Compound & Method & Remark & ΔE_v (first layer relative to the second layer) [eV] \\
\hline
Zn0.875Cd0.125Se0.9375S0.0625/In0.125Al0.75Ga0.125As on Zn0.875Mg0.125S(110) & ML-HSE06 + spin-orbit coupling & this method failed a lab check & -0.71 \\
Al0.875Ga0.125As/AlP heterostructure, strained to GaAs0.3125P0.6875 (001) & ML-HSE06 + spin-orbit coupling & this method failed a lab check & 0.74 \\
AlAs0.8125Sb0.1875/GaAs0.5625Sb0.4375 on InP(001) & ML-HSE06 + spin-orbit coupling & this method failed a lab check & -0.61 \\
Al0.625Ga0.375As/Cd0.0625Mg0.9375S heterostructure, strained to AlAs0.625P0.375 (001) & ML-HSE06 + spin-orbit coupling & this method failed a lab check & 2.29 \\
GaAs0.0625Sb0.9375/In0.5625Ga0.4375As heterostructure, strained to AlAs0.1875P0.8125 (001) & ML-HSE06 + spin-orbit coupling & this method failed a lab check & 0.92 \\
In0.3125Al0.6875Sb/Zn0.4375Cd0.5625S0.4375Se0.5625 heterostructure, strained to GaAs (001) & ML-HSE06 + spin-orbit coupling & this method failed a lab check & 1.95 \\
AlAs0.625P0.375/In0.3125Al0.6875As0.25P0.75 on AlP(110) & ML-HSE06 + spin-orbit coupling & this method failed a lab check & -0.09 \\
CdSe0.3125Te0.6875/Hg0.6875Cd0.3125Te heterostructure, strained to CdTe (001) & ML-HSE06 + spin-orbit coupling & this method failed a lab check & -0.40 \\
AlAs0.875P0.125/GaAs0.9375Sb0.0625 heterostructure, strained to AlAs0.6875Sb0.3125 (001) & ML-HSE06 + spin-orbit coupling & this method failed a lab check & -0.68 \\
Si0.375Ge0.625/Si0.96875Ge0.03125 heterostructure, strained to Ge (110) & ML-HSE06 + spin-orbit coupling & this method failed a lab check & 0.31 \\
AlAs0.75Sb0.25/AlAs0.625P0.375 heterostructure, strained to Cd0.625Mg0.375S (110) & ML-HSE06 + spin-orbit coupling & this method failed a lab check & 0.42 \\
Al0.75Ga0.25As0.3125Sb0.6875/In0.0625Al0.9375As0.0625Sb0.9375 heterostructure, strained to Ge (110) & ML-HSE06 + spin-orbit coupling & this method failed a lab check & -0.17 \\
In0.1875Ga0.8125As/InAs0.5P0.5 heterostructure, strained to InP (001) & ML-HSE06 + spin-orbit coupling & this method failed a lab check & 0.23 \\
GaAs/Al0.25Ga0.75As heterostructure, strained to In0.25Ga0.75As (001) & ML-HSE06 + spin-orbit coupling & this method failed a lab check & 0.14 \\
In0.8125Ga0.1875As/In0.4375Al0.5625As0.75Sb0.25 on InP(001) & ML-HSE06 + spin-orbit coupling & this method failed a lab check & 0.02 \\
AlAs0.0625Sb0.9375/In0.1875Al0.25Ga0.5625As heterostructure, strained to In0.375Al0.625As (001) & ML-HSE06 + spin-orbit coupling & this method failed a lab check & 0.54 \\